Crystal & Theory & Remark & Result \\
\hline
amorphous As36Ga31Se33 & ML-r²SCAN+D3 & a learned potential made the glass & predicted E$_{gap}$ (excl. tail states) 1.71 eV \\
glassy Se-As-Te (24 at.% As and 8 at.% Te, balance Se) & ML-r²SCAN+D3 & a learned potential made the glass & predicted E$_{gap}$ (excl. tail states) 1.48 eV \\
glassy As-S-Sb (16 at.% S and 9 at.% Sb, balance As) & ML-r²SCAN+D3 & a learned potential made the glass & predicted E$_{gap}$ (excl. tail states) 1.28 eV \\
glassy Y-Si-Ti-O (cation ratio Y:Si:Ti = 58:29:13) & ML-HSE06 & a learned potential made the glass & predicted bandgap with tail states 4.76 eV \\
glassy Si$_{27.5}$Al$_{3.9}$Y$_{2.1}$Sc$_{1.8}$O$_{60.8}$N$_{3.9}$ & ML-r2SCAN & a learned potential made the glass & predicted bandgap with tail states 4.08 eV \\
amorphous S88Sc7Y5 oxide & ML-r2SCAN & a learned potential made the glass & predicted bandgap with tail states 4.09 eV \\
glassy Te-Ge-Si (24 at.% Ge and 3 at.% Si, balance Te) & ML-HSE06 & a learned potential made the glass & predicted E$_{gap}$ (excl. tail states) 1.27 eV \\
glassy S-Se-Ge-Si (9 at.% Se, 7 at.% Ge and 7 at.% Si, balance S) & ML-HSE06 & a learned potential made the glass & predicted E$_{gap}$ (excl. tail states) 3.15 eV \\
glassy Te-Se-As (17 at.% Se and 10 at.% As, balance Te) & ML-HSE06 & a learned potential made the glass & predicted E$_{gap}$ (excl. tail states) 1.23 eV \\
amorphous As59Se30Te11 & ML-HSE06 & a learned potential made the glass & predicted E$_{gap}$ (excl. tail states) 1.78 eV \\
glassy Te-Ge (13 at.% Ge, balance Te) & ML-r²SCAN+D3 & a learned potential made the glass & predicted E$_{gap}$ (excl. tail states) 0.90 eV \\
glassy Te-Se-Sb-Si (29 at.% Se, 12 at.% Sb and 11 at.% Si, balance Te) & ML-HSE06 & a learned potential made the glass & predicted E$_{gap}$ (excl. tail states) 1.55 eV \\
glassy Si$_{17.6}$Al$_{15}$Ta$_{5.8}$O$_{40.7}$N$_{21}$ & ML-HSE06 & a learned potential made the glass & predicted bandgap with tail states 3.75 eV \\
glassy Mg$_{25.5}$Ge$_{18.5}$O$_{43.1}$N$_{12.9}$ & ML-r2SCAN & a learned potential made the glass & predicted bandgap with tail states 2.81 eV \\
glassy Se-As-Ge-Si (30 at.% As, 22 at.% Ge and 7 at.% Si, balance Se) & ML-HSE06 & a learned potential made the glass & predicted E$_{gap}$ (excl. tail states) 1.92 eV \\
glassy Te-Ge-Si-As (31 at.% Ge, 27 at.% Si and 6 at.% As, balance Te) & ML-r²SCAN+D3 & a learned potential made the glass & predicted E$_{gap}$ (excl. tail states) 1.14 eV \\
glassy Ge-Se-Si-S (24 at.% Se, 13 at.% Si and 6 at.% S, balance Ge) & ML-r²SCAN+D3 & a learned potential made the glass & predicted E$_{gap}$ (excl. tail states) 1.34 eV \\
glassy Al-Ti-Si-O (cation ratio Al:Ti:Si = 57:27:16) & ML-r2SCAN & a learned potential made the glass & predicted bandgap with tail states 3.13 eV \\
glassy La-Si-Mg-O (cation ratio La:Si:Mg = 46:35:19) & ML-HSE06 & a learned potential made the glass & predicted bandgap with tail states 5.50 eV \\
amorphous Si57Ga39Ta4 oxide & ML-r2SCAN & a learned potential made the glass & predicted bandgap with tail states 3.93 eV \\
glassy Se-Ge-Sb (34 at.% Ge and 21 at.% Sb, balance Se) & ML-r²SCAN+D3 & a learned potential made the glass & predicted E$_{gap}$ (excl. tail states) 1.24 eV \\
amorphous SiTiO$_x$ (Si:Ti = 89:11) & ML-r2SCAN & a learned potential made the glass & predicted bandgap with tail states 4.07 eV \\
glassy (Sc$_{0.88}$Y$_{0.12}$)$_{2}$O$_{3}$ & ML-r2SCAN & a learned potential made the glass & predicted bandgap with tail states 3.96 eV \\
glassy Al-Si-Sc-O (cation ratio Al:Si:Sc = 72:19:9) & ML-r2SCAN & a learned potential made the glass & predicted bandgap with tail states 4.31 eV \\
amorphous Al65Ba18Si17 oxide & ML-r2SCAN & a learned potential made the glass & predicted bandgap with tail states 4.11 eV \\
glassy Te-S-Si-In (24 at.% S, 12 at.% Si and 11 at.% In, balance Te) & ML-HSE06 & a learned potential made the glass & predicted E$_{gap}$ (excl. tail states) 1.62 eV \\
glassy Si-Al-Mg-Ti-O (cation ratio Si:Al:Mg:Ti = 83:9:4:4) & ML-HSE06 & a learned potential made the glass & predicted bandgap with tail states 4.95 eV \\
glassy Al-Ge-O (cation ratio Al:Ge = 51:49) & ML-r2SCAN & a learned potential made the glass & predicted bandgap with tail states 3.69 eV \\
glassy Si$_{23}$Ta$_{5.7}$Sr$_{4.6}$Ti$_{2.1}$O$_{55.5}$N$_{9}$ & ML-HSE06 & a learned potential made the glass & predicted bandgap with tail states 3.85 eV \\
glassy S-As-Ge-Sb-Se (25 at.% As, 14 at.% Ge, 8 at.% Sb and 8 at.% Se, balance S) & ML-r²SCAN+D3 & a learned potential made the glass & predicted E$_{gap}$ (excl. tail states) 1.91 eV \\
amorphous Si19Sb3Te78 & ML-r²SCAN+D3 & a learned potential made the glass & predicted E$_{gap}$ (excl. tail states) 1.12 eV \\
amorphous As95Sr5 oxynitride with 26% N & ML-HSE06 & a learned potential made the glass & predicted bandgap with tail states 3.30 eV \\